Estimates for ideal, clean interfaces

Within ML-estimated r²SCAN+rVV10, tetragonal HfO2(001) with a K2PtCl4(001) overlayer is found to have a separation work of 0.25 J/m².